Compound & Space group & Theory & Intraband plasma frequency [eV] \\
\hline
trigonal La$_{2}$Sc$_{2}$Se$_{3}$ & P31m & ML-r²SCAN & 1.9 \\
hexagonal YIr$_{3}$Ga$_{2}$ & P6/mmm & ML-r²SCAN & 5.4 \\
hexagonal AcPdIn & P$\bar{6}$2m & ML-r²SCAN & 3.3 \\
orthorhombic PaInGa$_{2}$Au$_{5}$ & Pnma & ML-r²SCAN & 3.2 \\